Predictions of a model fitted to DFT for known or invented materials (not first-principles results):

1. SnZr (Pnma, orthorhombic): ML-r2SCAN phonon-limited resistivity at 300 K 36.8 μΩ cm
2. GaSc6S4 (Cmcm, orthorhombic): ML-r2SCAN phonon-limited resistivity at 300 K 101 μΩ cm